Surrogate-model predictions

ML-r2SCAN+rVV10 predicts that hexagonal BaAg₅(112̄1)/tetragonal In(110) has an interfacial work of separation of 1.5 J/m^2. ML-r2SCAN+rVV10 predicts that hexagonal TaB₂(101̄1)/cubic TmAu(111) has an interfacial work of separation of 2.64 J/m^2. ML-r2SCAN+rVV10 predicts that W(100) [Im3̄m]/cubic NdMg₂(100) has an interfacial work of separation of 3.51 J/m^2. ML-r2SCAN+rVV10 predicts that the TiAl(101)–N-terminated Ti₃AlN(001) interface (remark: this method has passed no lab check, and failed one on pairs that react) has an interfacial work of separation of 3.07 J/m^2. ML-r2SCAN+rVV10 gives orthorhombic PtGeSe(010)/cubic CsPbBr₃(100) an interfacial work of separation of 0.42 J/m^2. ML-r2SCAN+rVV10 gives rhombohedral Ga₂O₃(101̄1)/monoclinic LiTa₃O₈(010) an interfacial work of separation of 1.79 J/m^2. ML-r2SCAN+rVV10 predicts that Au(001) on ZrO2(001) (tetragonal zirconia structure) (remark: this method failed a lab check: a work of adhesion's change between two substrates) has an interfacial work of separation of 0.64 J/m^2. ML-r2SCAN+rVV10 gives cubic RuAl(100)/tetragonal Ta₄N₅(100) an interfacial work of separation of 4.69 J/m^2. ML-r2SCAN+rVV10 gives rhombohedral CaGa₂As₂(101̄4)/orthorhombic TlAgTe(100) an interfacial work of separation of 0.64 J/m^2. ML-r2SCAN+rVV10 gives cubic K₂SiF₆(111)/cubic AlAs(110) an interfacial work of separation of 0.17 J/m^2. ML-r2SCAN+rVV10 predicts that P63/mcm Y5Ge3(0001) on P-62m CaAgP(10-10) (remark: this method failed a lab check: work of separation) has an interfacial work of separation of 2.38 J/m^2. ML-r2SCAN+rVV10 gives orthorhombic TiSi(001)/cubic TiRu(111) an interfacial work of separation of 3.84 J/m^2. ML-r2SCAN+rVV10 gives cubic Mg₂Sn(111)/hexagonal CaAgAs(101̄0) an interfacial work of separation of 1.22 J/m^2. ML-r2SCAN+rVV10 predicts that hexagonal V₂AlC(101̄0)/orthorhombic Y₃Ge₅(010) has an interfacial work of separation of 1.83 J/m^2. ML-r2SCAN+rVV10 gives tetragonal CuMnAs(001)/tetragonal Y₂BiO₂(001) an interfacial work of separation of 2.57 J/m^2. ML-r2SCAN+rVV10 gives Pm-3m TiIr3(100) on C2/m Sb2AsS2(20-1) (remark: this method failed a lab check: work of separation) an interfacial work of separation of 2.67 J/m^2. ML-r2SCAN+rVV10 predicts that tetragonal TiH₂(101)/hexagonal Tb(101̄0) has an interfacial work of separation of 2.26 J/m^2. ML-r2SCAN+rVV10 gives orthorhombic Ag₂GeO₃(001)/rhombohedral GaBO₃(101̄4) an interfacial work of separation of 1.24 J/m^2. ML-r2SCAN+rVV10 predicts that tetragonal Sn(110)/hexagonal Ta₂GaC(0001) has an interfacial work of separation of 3.23 J/m^2. ML-r2SCAN+rVV10 gives Pm-3m NbRh3(110) on I4/mcm Co2B(101) an interfacial work of separation of 4.76 J/m^2. ML-r2SCAN+rVV10 predicts that trigonal MgO₂H₂(0001)/rhombohedral MoS₂(0001) has an interfacial work of separation of 0.31 J/m^2. ML-r2SCAN+rVV10 gives cubic Pt(111)/rhombohedral MoB₂(101̄1) an interfacial work of separation of 4.68 J/m^2. ML-r2SCAN+rVV10 gives cubic PbS(110)/orthorhombic YAlO₃(100) an interfacial work of separation of 0.8 J/m^2. ML-r2SCAN+rVV10 gives orthorhombic Hf₃AlN(001)/tetragonal W₅Si₃(101) an interfacial work of separation of 4.37 J/m^2.